Predictions of a model fitted to DFT for real and hypothetical materials

We ran ML-r²SCAN+rVV10 on Fm-3m NaCl(100) on R-3m KSmS2(0001) (remark: this method failed a lab check) and found that its interfacial work of separation is 0.17 J/m^2.
We ran ML-r2SCAN meta-GGA on Zr2CrCo3 (10-17) (space group #166) and found that its γ_surf is 2.28 J/m^2.
We ran ML-r2SCAN meta-GGA on largely disordered Cu3Ta on amorphous ZrO2 (remark: a learned potential made the glass; this method failed a lab check) and found that its eWF is 3.85 eV.
When Mo-terminated tungsten carbide-structured MoC(0001) with a Cu3Au(111) overlayer is calculated with ML-r²SCAN+rVV10 (remark: this method failed a lab check), the interfacial work of separation is 3.79 J/m^2.
When TaCoSn (space group #216) is calculated with ML-r2SCAN meta-GGA, the ion-clamped dielectric constant is 19.5.
When an Au monovacancy in Y3Zr9Pt9Au3Sb16 (space group #1) is calculated with ML-r²SCAN with HSE06 band edges (remark: further charges may be stable), the charge-state transition level (0/-) referenced to the VBM is 0.05 eV.
We ran ML-r²SCAN with hybrid band edges on amorphous Ge0.6B0.4O1.1N0.47 on GaN (remark: a learned potential made the glass; this method failed a lab check) and found that its conduction band offset (Ge0.6B0.4O1.1N0.47 relative to GaN) is 1.89 eV.
When AgAuO16 (space group #20) is calculated with ML-r2SCAN meta-GGA, the ΔH_f is -0.02 eV/atom.
When amorphous Sb16Se84 is calculated with an ML model of a learned potential, the mass per unit volume is 4.61 g/cm^3.
When Pr7SmGa14Ge2Ir2Pd14 (space group #129) is calculated with ML-r2SCAN meta-GGA, the bulk modulus is 117 GPa.
When Al-site Cr in InAlTe3 (space group #9) is calculated with ML-HSE06 hybrid DFT (remark: further charges may be stable), the charge-state transition level (0/-) referenced to the VBM is 0.52 eV.
When a neutral S vacancy in YBO2S (space group Cmc21) (S-rich) is calculated with ML-r2SCAN meta-GGA, the defect formation energy is 5.00 eV.